Properties predicted by machine learning (not first-principles results):

Calculations on the Sr6Mg9Sn9Au7 (10-2) surface (space group P21/m) with ML-r2SCAN yield a work function of 3.57 eV.